| Compound | Space group | System | Method | Result |
|---|---|---|---|---|
| cubic Cr3Al2C | P4132, #213 | - | ML-r²SCAN | plasma energy in r2SCAN 1.4 eV |
| Mg6PtO8 | Fm-3m | O migration by the vacancy mechanism, charge: -2, path: the easiest | ML-HSE06 on a learned potential's paths | migration barrier 2.0 eV |